Neural-network predictions for known or invented materials (not first-principles results)

## Er₄Si₇ in Pmm2
ML-r2SCAN results
plasma frequency: 3.7 eV